Estimated by a model fitted to DFT

{"formula": "4H-SiC", "sg": "P63mc", "case": "Cl on C's site next to N on C's site", "xc": "surrogate HSE06", "remark": "shallow levels aren't counted", "ε(+3/+2) referenced to the valence band edge [eV]": 1.57}